Surrogate-model predictions

Within surrogate HSE06, the C_S-Na_i pair in 2H-MoS2 (space group P63/mmc) is found to have a binding energy of the complex formed via C_S(-1) + Na_i(+1) → C_S–Na_i(0) of 0.75 eV. The Cu_Ga-Ti_Ga complex in beta-Ga2O3 was studied in estimated HSE06, where its binding energy (positive if they attract) (between neutral defects) equals 2.46 eV. Substitutional Se on the C sublattice next to a missing C atom in 4H-SiC (space group P63mc) was studied in ML-predicted HSE06, where its binding energy (positive if they attract) (Se_C(+2) + v_C(+1) → Se_C–v_C(+3)) equals 0.04 eV. A nearest-neighbor pair of Ga substituting for Hf and Fe at a Zr site in HfZrO4 (space group Pc) (an ordered alloy) was studied in ML-HSE06, where its stabilization energy of the pair in Fe_Zr(+1) + Ga_Hf(0) → Fe_Zr–Ga_Hf(+1) equals 0.39 eV.